Surrogate-model predictions

* Pmmn Cu3Ge(100) grown on P6_3/mmc Be(10-10): ML-predicted r2SCAN+rVV10 interfacial work of separation 2.9 J m⁻²
* I4/mmm La2BiO2(103) grown on P6_3/mmc Zr(10-11): ML-predicted r2SCAN+rVV10 interfacial work of separation 2.2 J m⁻²
* Pm-3m TbMg(111) grown on R-3m Ba3P2O8(0001): ML-predicted r2SCAN+rVV10 (remark: this method failed a lab check: work of separation) interfacial work of separation 1.2 J m⁻²
* Pnma MoGe2(001) grown on P4/mcc TaTe4(100): ML-predicted r2SCAN+rVV10 interfacial work of separation 1.5 J m⁻²
* Fd-3m MgSc2S4(110) grown on R-3c LaAlO3(10-14): ML-predicted r2SCAN+rVV10 interfacial work of separation 1.5 J m⁻²
* C2/m TiO(20-1) grown on P4/mmm TiAl(110): ML-predicted r2SCAN+rVV10 interfacial work of separation 3.1 J m⁻²
* Pm-3m TiRu(100) on F-43m BN(110): ML-predicted r2SCAN+rVV10 (remark: this method failed a lab check: work of separation) interfacial work of separation 2.9 J m⁻²
* Cmcm NaAlF4(010) grown on I-42d SiO2(110): ML-predicted r2SCAN+rVV10 interfacial work of separation 0.9 J m⁻²
* Fm-3m Co2MnSi(110) grown on Pnma NdRhO3(001): ML-predicted r2SCAN+rVV10 (remark: this method failed a lab check: work of separation) interfacial work of separation 2.9 J m⁻²
* I4/mcm Mo5Si3(100) grown on Pnma TcP3(100): ML-predicted r2SCAN+rVV10 (remark: this method failed a lab check: work of separation) interfacial work of separation 3.6 J m⁻²
* Fm-3m Ir(110) grown on Pm-3m BaNbO3(111): ML-predicted r2SCAN+rVV10 interfacial work of separation 4 J m⁻²
* Fm-3m DyH2(111) on Fm-3m NbC(100): ML-predicted r2SCAN+rVV10 interfacial work of separation 2 J m⁻²
* P4/mmm CoPt(101) grown on Fm-3m YN(100): ML-predicted r2SCAN+rVV10 (remark: this method failed a lab check: work of separation) interfacial work of separation 1.6 J m⁻²
* Al(001)–HfO2(001) (tetragonal zirconia structure) interface: ML-predicted r2SCAN+rVV10 (remark: this method failed a lab check: a work of adhesion's change between two substrates) interfacial work of separation 1.1 J m⁻²
* Rh(111)–V-ended V3Si(001) (A15 structure) interface: ML-predicted r2SCAN+rVV10 (remark: this method has passed no lab check, and failed one on pairs that react) interfacial work of separation 5 J m⁻²
* Fm-3m ZrB12(100) on Fm-3m Co(111): ML-predicted r2SCAN+rVV10 interfacial work of separation 4.5 J m⁻²